Machine-learning estimates, not calculations

We ran ML-DFT-HSE06 on Ca on In's site next to La on In's site in bixbyite In2O3 (Ia-3) and found that its binding energy (isolated defects minus complex) for Ca_{In}′ + La_{In}^{×} ⇌ (Ca_{In}-La_{In})′ is 0.04 eV.